Estimates, from a fitted model

For each compound: ML-estimated Debye temperature Θ_D [kelvin]; ML-estimated bulk modulus [GPa]; ML-estimated enthalpy of formation from the elements [eV/atom]; ML-estimated melting point [K]
Si4TeO 290 32.3 -0.52 1100
Ba2PdTe0.87W0.13O6 330 111 -2.1 1700
Sn₅W₂ 250 107 0.08 1400
Ag₈GeO₆ (Pna2₁, #33) 190 80 -0.51 1100
Al₃MnRh 450 129 -0.60 1500
Mg₁.₈₅Zn₀.₁₅Sb 260 41.7 -0.43 1200
LuPdSb₂ (P4/nmm, #129) 210 88 -0.8 1500
BaNbPb (Im-3m) 160 40.7 -0.26 1500
Cu₃Ni₂Se₃ 230 89 -0.26 1100
BrMg₃ 300 33.9 -0.59 980
CsFe₂Se₂ 190 29.5 -0.72 1300
Y₀.₉₉Nb₀.₀₁B₂C₂ 680 119 -0.52 2500
Cl₂Pd₀.₇Pt₀.₃ 160 20.7 -0.62 650
Tb₀.₄₄Y₀.₅₆RhIn₅ (P4/mmm, #123) 250 78 -0.51 1400
F₂ 160 4.01 -0.22 78
Y3Al4 390 74 -0.53 1500
Ge₂Mn₃Te₆ 160 28.3 -0.34 960
Cr₁.₈Fe₀.₂GeC 510 180 -0.13 1500
Os₄Sb₁₂Y 270 110 -0.23 1500
WOTe3 160 36.6 -0.47 990
Mg0.9Mn0.1Te 200 38.7 -1.0 1300
Cu₂Mn₃O₂P₂ 310 99 -1.0 1300
Co₀.₁Fe₀.₉MnSi 530 141 -0.36 1500
PtSbTi 260 136 -0.75 1600
Zr₂Ni₀.₇₅Fe₀.₂₅ 230 104 -0.32 1300
Ga₂PrRu (Pnma, #62) 260 102 -0.63 1500
Ce₀.₇₂Pr₀.₂₈ 130 22.0 -0.07 880
Cs₂NiS₂ 150 18.8 -1.0 1100
NaZnVO4 400 61 -2.2 1100
C₂SiZr₃ 600 174 -1.0 2700
Nb3AlTe6 210 59 -0.64 1500
PdPrSi₃ 380 112 -0.73 1600